Provenance: each value below was estimated by a machine-learned model emulating the named method, and none was calculated or measured. Some random noise has been added.

The surrogate HSE06 number for the pairwise binding energy of a pair of adjacent defects in Ge comprising H at an interstitial site and Ti on a host lattice site (remark: all defects neutral) is 1.5 eV.
Within surrogate HSE06, the neutral-state binding energy for a single B atom replacing Ge and Pd at an interstitial site in adjacent positions in the SiGe, ordered as zinc blende (the real alloy is random) lattice comes to about 0.81 eV.
Entry for the O_Ge substitutional defect directly beside Ga on the Ge sublattice in germanium: surrogate HSE06 pairing energy (isolated neutral defects minus neutral pair, positive if bound) = 0.8 eV.
The value we adopt for the surrogate HSE06 binding energy of the nearest-neighbour configuration of substitutional Te and interstitial O in Si (remark: all defects neutral) is about 0.8 eV.
According to surrogate HSE06, the neutral-pair binding energy for the 1NN complex of the Ti_i defect with the Ta-on-Ge substitution in germanium equals about 2.12 eV.
When a pair of adjacent defects in SiGe, ordered as zinc blende (the real alloy is random) comprising interstitial Li and one S atom in an interstitial position (remark: all defects neutral) is treated with surrogate HSE06, the defect-defect binding energy is 0.9 eV.
The surrogate HSE06 pair binding energy (neutral charge states, negative if unbound) for an extra Zr atom between lattice sites and vanadium occupying one Si site on neighbouring sites in silicon is 1.82 eV.
In surrogate HSE06, the binding energy (drop in energy from two distant neutral defects to one neutral pair) associated with Sc at an interstitial site next to a single Ta atom replacing Ge in SiGe (F-43m) is about 1.5 eV.
Turning to a vacancy whose nearest neighbours include three N and one Ga in silicon (remark: all defects neutral), the surrogate HSE06 total cluster binding energy amounts to 8.71 eV.
Density functional theory with surrogate HSE06 puts the binding energy of the added interstitial for the defect in germanium made by adding interstitial Cl to a complex of one vacancy and one N on adjoining lattice sites (remark: all defects neutral) at 3.09 eV.
The predicted neutral binding energy (referenced to the two isolated neutral defects, positive if pairing is favoured) for the 1NN complex of Pd substituting for Ge with the Zr interstitial in Ge (Fd-3m), using surrogate HSE06, is 2.0 eV.
In the case of substitutional Li on the Ge site adjacent to Sb at a site normally held by Ge in germanium, the binding energy (neutral pair relative to its separate neutral parts, positive if bound) from surrogate HSE06 is about 1.4 eV.
We consider the first-neighbour pair formed by Cu at an interstitial site and Sn at a site normally held by Ge in Ge (Fd-3m), for which the surrogate HSE06 pair dissociation energy (energy needed to split the neutral pair into isolated neutral defects) is -0.1 eV.
For the Fe_Ge substitutional defect directly beside the Pt interstitial in SiGe, ordered as zinc blende (the real alloy is random), the binding energy (cost of moving the two defects far apart, all species neutral) at the surrogate HSE06 level of theory is 1.81 eV.
We report the surrogate HSE06 capture energy (drop in energy on adding one neutral interstitial to the neutral cluster) for the Al3V cluster in silicon with one Au atom in an interstitial position attached as 4.5 eV.
Method: surrogate HSE06; property: defect binding energy (pair and separate parts all uncharged, positive means bound); structure: interstitial S adjacent to Sb on the Si sublattice in silicon; value: 0.69 eV.
